A fitted model's guesses for possibly hypothetical materials (not simulated directly):

## trigonal AlGaGeSiAs<sub>2</sub> [#156], oxygen atom occupying an arsenic lattice site (O<sub>As</sub>)
ML-DD-RSH-CAM results
remark: further charges may be stable
(1+/0) CTL above the VBM: 0.48 eV